Estimates for ideal, clean interfaces

* cubic TbTe(100)/tetragonal Ti$_2$N(110): ML-estimated r2SCAN+rVV10 work of separation (WoS) 2.03 J/m2